Learned estimates of DFT results for real and hypothetical materials (not first-principles results)

When the (010) surface of LaCoO3 (space group Pnma) is calculated with ML-r2SCAN+U, the E$_{vac}$ − E$_{VBM}$ is 5.76 eV.
We ran ML-r2SCAN on the (001) surface plane of AcYO2(O2) (space group P4/n) and found that its E$_{vac}$ − E$_{VBM}$ is 5.14 eV.
We ran ML-r2SCAN on a (332)-oriented TiV$_4$O$_{12}$ surface (space group P4/nbm) and found that its E$_{vac}$ − E$_{VBM}$ is 8.58 eV.
When a (10$\bar{1}$)-oriented CaSn$_2$S$_3$ surface (space group P2$_1$/m) is calculated with ML-r2SCAN, the E$_{vac}$ − E$_{VBM}$ is 4.44 eV.